Machine-learning estimates, not calculations

Crystal	Space group	Case	Method	Remark	Result
AlN	-	sodium dopant on an aluminum site next to a carbon dopant on a nitrogen site	surrogate HSE06	shallow levels aren't counted	(1-/2-) level's depth below the conduction band minimum 3.41 eV
corundum (Al2O3)	-	phosphorus dopant on an oxygen site next to a chlorine dopant on an oxygen site	estimated HSE06	shallow levels aren't counted	(1+/0) level's depth below the conduction band minimum 4.81 eV
Si	-	copper interstitial defect next to an oxygen substitutional	estimated HSE06	shallow levels aren't counted	(1+/0) level's depth below the conduction band minimum 0.56 eV
cubic Y2O3	Ia-3, no. 206	nickel interstitial defect next to a nitrogen interstitial defect	ML-estimated HSE06	shallow levels aren't counted	(1+/0) level's depth below the conduction band minimum 3.25 eV
hexagonal La2O3	P-3m1, no. 164	chlorine interstitial defect next to a potassium dopant on a lanthanum site	ML-HSE06	shallow levels aren't counted	(2+/1+) level's depth below the conduction band minimum 5.02 eV
h-BN	P63/mmc	Ge on B's site next to P on N's site	surrogate HSE06	shallow levels aren't counted	(0/1-) level's depth below the conduction band minimum 2.22 eV
bixbyite In2O3	-	oxygen vacancy defect next to an arsenic dopant on an indium site	ML-HSE06	shallow levels aren't counted	(4+/2+) level's depth below the conduction band minimum 1.25 eV
GaP	-	chromium interstitial defect next to a chromium interstitial defect	ML-HSE06	shallow levels aren't counted	(1+/0) level's depth below the conduction band minimum 0.94 eV
HfSiO4	I4_1/amd, no. 141	titanium dopant on a silicon site next to an indium dopant on a silicon site	ML-predicted HSE06	shallow levels aren't counted	(2-/3-) level's depth below the conduction band minimum 0.36 eV
baddeleyite-type HfO2	-	beryllium interstitial defect next to a sulfur dopant on an oxygen site	ML-HSE06	shallow levels aren't counted	(8+/6+) level's depth below the conduction band minimum 5.03 eV
beta-Ga2O3	C2/m	Ti on Ga's site next to Ti on Ga's site	ML-estimated HSE06	shallow levels aren't counted	(1+/0) level's depth below the conduction band minimum 0.55 eV
tetragonal SrTiO3	I4/mcm	Al on Ti's site next to Zr on Ti's site	ML-predicted HSE06	shallow levels aren't counted	(1+/1-) level's depth below the conduction band minimum 2.96 eV